Rough figures, taken from calculations and perturbed at random

## silicon, nearest-neighbour configuration of interstitial Li and Pt occupying one Si site
approximate HSE06 results
binding energy (positive if they attract) (Pt_Si(-1) + Li_i(+1) + e⁻ → Pt_Si–Li_i(-1)): 1.2 eV

## Hf0.5Zr0.5O2 in hafnia's polar orthorhombic form, with Hf and Zr in alternate (001) planes, nearest-neighbour pair of the Ta-on-Hf substitution and Si substituting for Hf
approximate HSE06 results
remark: some electrons of Si_Hf–Ta_Hf(-4) may be the host's own; Si_Hf–Ta_Hf(-4) may not be converged; some electrons of Si_Hf(-2) may be the host's own
binding energy (positive if they attract) (Si_Hf(-2) + Ta_Hf(-2) → Si_Hf–Ta_Hf(-4)): 0.01 eV

## wurtzite GaN, 1NN complex of Fe on the Ga sublattice with Sc on the Ga sublattice
approximate HSE06 results
pair binding energy for a Fermi level at mid-gap: -0.37 eV

## 3C-SiC (F-43m), nearest-neighbor pair of P on the Si site and a B atom occupying a C site
approximate HSE06 results
binding energy of the neutral pair: 2.74 eV